Crystal  Symmetry  System  Functional  Work function [eV]
TmSnGe  Imma  (001) surface  ML-r2SCAN  4.52